compound  space group  method  remark  result
Sc2CaZn2P4 (100)  C2/m, No. 12  ML-r2SCAN+rVV10  -  estimated E_g,surf 0.32 eV
V2IrPd  P4/mmm, No. 123  ML-DFT (r2SCAN)  -  spin polarization P of the electric current 2 %
K3PaO4  Fmmm, No. 69  ML-r2SCAN shifted to the HSE06 gap  -  refractive index n_c at 589 nm 1.77
In2AlScO6  R3, No. 146  ML-r2SCAN+U  -  estimated band gap volume deformation potential -5.67 eV
Rb2Li2HfO4  P42/mcm, No. 132  ML-hybrid DFT (HSE06)  -  D_calc 4.77 g/cc
Al4ThSe8  R3m, No. 160  ML-DFT (r2SCAN)  -  effective d_33 along the optimum direction 5.4 pC/N
film of Ca(110) on CaZrO3(001), coincidence cell 2  -  ML-r2SCAN+rVV10 with HSE06 band edges  this method failed a lab check  Schottky barrier height for holes 4.90 eV
Am2Si2O7  P41212  ML-DFT (r2SCAN)  -  maximum phonon frequency 1074 cm^-1
Ba2Si2Al  C2/m, No. 12  ML-DFT (r2SCAN)  -  ρ_0 × λ 39.2 ×10⁻¹⁶ Ω m²
CaV2O4  R3m, No. 160  ML-r2SCAN+U  -  estimated E_g^dir 1.30 eV
Nb6Fe2Ni17Ag9  P4/mmm, No. 123  ML-DFT (r2SCAN)  -  average interband contribution to Im(ε) in the 800–2500 nm range 51.0
Hf3ScTa8Si4C4  P-1, No. 2  ML-DFT (r2SCAN)  -  optical dielectric constant (imaginary part, 633 nm) 21.2
Cr2NiCa  P4/mmm, No. 123  ML-DFT (r2SCAN)  -  single-crystal elastic constant C12 35 GPa
CaMgCuHf  C2/m, No. 12  ML-DFT (r2SCAN)  -  D_calc 5.55 g/cc
Y3Au2Al7  R-3m, No. 166  ML-DFT (r2SCAN)  -  estimated band gap including spin-orbit coupling 0.00 eV
InUO4  P21/c, No. 14  ML-r2SCAN+U  -  single-crystal elastic constant C13 116 GPa